# Values estimated by a neural network

According to ML-r2SCAN, ZnAu₂Y₄ (R3̄m, rhombohedral) has an absorption of a small sphere in water (400 to 700 nm) of 26.5 μm²/μm³. At the ML-r2SCAN level, Au₂AgY₂ (C2/m, monoclinic) shows an absorption of a small sphere in water (400 to 700 nm) of 28.2 μm²/μm³. At the ML-r2SCAN level, Ti₂NiCu₂GeZn₂ (P4̄m2, tetragonal) shows an absorption of a small sphere in water (400 to 700 nm) of 13.0 μm²/μm³. At the ML-r2SCAN level, Zr18In8CoRh3 (P63mc) shows an absorption of a small sphere in water (400 to 700 nm) of 14.4 μm²/μm³. According to ML-r2SCAN, Au₄Ca₂Ge₃P (P4̄m2, tetragonal) has an absorption of a small sphere in water (400 to 700 nm) of 20.1 μm²/μm³. At the ML-r2SCAN level, VCa₅P₄ (C2/m, monoclinic) shows an absorption of a small sphere in water (400 to 700 nm) of 10.9 μm²/μm³. According to ML-r2SCAN, Ir₅AgRu₄ (P4/mmm, tetragonal) has an absorption of a small sphere in water (400 to 700 nm) of 7.17 μm²/μm³. According to ML-r2SCAN, CaDy2Pd2 (P4/mbm) has an absorption of a small sphere in water (400 to 700 nm) of 25.2 μm²/μm³. According to ML-r2SCAN, LiPrSb₂ (P4/nmm, tetragonal) has an absorption of a small sphere in water (400 to 700 nm) of 13.6 μm²/μm³. According to ML-r2SCAN, Ir₂Tc₃ (Amm2, orthorhombic) has an absorption of a small sphere in water (400 to 700 nm) of 6.11 μm²/μm³. According to ML-r2SCAN, RhRuPb (P3m1, trigonal) has an absorption of a small sphere in water (400 to 700 nm) of 10.3 μm²/μm³. At the ML-r2SCAN level, Pd₃Ni₂Ti₄ (C2/m, monoclinic) shows an absorption of a small sphere in water (400 to 700 nm) of 11.0 μm²/μm³.